Estimates for ideal, clean interfaces

ML-r2SCAN+rVV10 gives Fm-3m Ag(111) on P21 HfZrO4(102) [ferroelectric hafnia (210)] (remark: this method failed a lab check: work of separation) a work of separation per unit area of 0.88 J/m2.

ML-r2SCAN+rVV10 predicts that Cmcm YSi(001) on P-6m2 WN(0001) has a work of separation per unit area of 3.69 J/m2.

ML-r2SCAN+rVV10 predicts that ZrB2(0001) deposited on ZrTe(10-11) has a work of separation per unit area of 3.82 J/m2.

ML-r2SCAN+rVV10 predicts that I4/mmm BaO2(001) on Im-3 IrAs3(110) has a work of separation per unit area of 0.87 J/m2.